Predictions of a model fitted to DFT for real and hypothetical materials.

| formula | space group | theory | universal anisotropic index |
|---|---|---|---|
| tetragonal ZnPd<sub>6</sub>Nb | P4/mmm | ML-r²SCAN | 0.7 |
| trigonal Pd<sub>2</sub>ZrHo | P-3m1 | ML-r²SCAN | 0.5 |
| monoclinic Si<sub>8</sub>Ge<sub>6</sub>RuRh | Cm | ML-r²SCAN | 0.6 |
| monoclinic Ba<sub>6</sub>InSb<sub>2</sub>AuO<sub>14</sub> | P2<sub>1</sub>/c | ML-r2SCAN+U | 0.3 |
| W2O3 | R-3 | ML-r²SCAN | 1.2 |
| monoclinic GaLi<sub>2</sub>Te<sub>3</sub> | Cc | ML-r2SCAN+rVV10 | 1.5 |
| monoclinic Zn<sub>3</sub>Nb<sub>2</sub>Ca<sub>14</sub>Ba<sub>4</sub> | C2 | ML-r²SCAN | 0.8 |
| tetragonal Ru<sub>5</sub>Sc<sub>2</sub>SbSi<sub>2</sub> | P4/mbm | ML-r²SCAN | 0.06 |
| triclinic BiB<sub>4</sub>O<sub>9</sub>H<sub>3</sub> | P-1 | ML-r2SCAN+rVV10 | 5 |
| orthorhombic Cu<sub>3</sub>Co<sub>2</sub>Sb<sub>10</sub>O<sub>20</sub> | Aea2 | ML-r²SCAN | 1.0 |
| tetragonal IrInDyO<sub>4</sub> | I-42m | ML-r²SCAN | 1.5 |
| rhombohedral GaAg<sub>3</sub>Sc<sub>4</sub> | R-3m | ML-r²SCAN | 1.6 |